Predictions of a model fitted to DFT for possibly hypothetical materials (not simulated directly)

Q: What does ML-DFT (r2SCAN) give for the (100) surface of CaSn2S3 [I4/mmm]?
A: The ionization potential is 4.12 eV.

Task: estimate the ML-DFT (r2SCAN) result for the Hg<sub>2</sub>Mg<sub>2</sub>Se<sub>3</sub>Te (101) surface [C2].
Answer: ionization potential 5.92 eV

Task: estimate the ML-DFT (r2SCAN) result for the (02-3) surface of Mg2InAsN4 [P-1].
Answer: ionization potential 4.72 eV

Q: What does ML-DFT (r2SCAN) give for the Br<sub>4</sub>I<sub>2</sub>Na<sub>3</sub>Y (100) surface [P2<sub>1</sub>/c]?
A: The ionization potential is 6.83 eV.

Task: estimate the ML-r2SCAN+rVV10 result for the AgAlHgTe<sub>3</sub> (110) surface [C222<sub>1</sub>].
Answer: ionization potential 5.40 eV

Task: estimate the ML-r2SCAN+rVV10 result for the KNiSe<sub>4</sub>Y<sub>2</sub> (100) surface [Cmcm].
Answer: ionization potential 4.28 eV

Task: estimate the ML-r2SCAN+rVV10 result for the F<sub>4</sub>LaRb (110) surface [Pmn2<sub>1</sub>].
Answer: ionization potential 7.28 eV

Task: estimate the ML-DFT (r2SCAN) result for the Ba<sub>2</sub>Hf<sub>2</sub>Se<sub>7</sub>Sr (100) surface [Cmc2<sub>1</sub>].
Answer: ionization potential 4.90 eV

Q: What does ML-r2SCAN+rVV10 give for the CuPRb<sub>2</sub> (001) surface [Pnma]?
A: The ionization potential is 1.61 eV.

Task: estimate the ML-r2SCAN+rVV10 result for the (11-20) surface of CdGaAsTe [R3m].
Answer: ionization potential 5.22 eV

Task: estimate the ML-r2SCAN+rVV10 result for the As<sub>2</sub>Na<sub>8</sub>Te (110) surface [Immm].
Answer: ionization potential 2.57 eV

Q: What does ML-DFT (r2SCAN) give for the GaISSe (010) surface [Cc]?
A: The ionization potential is 6.06 eV.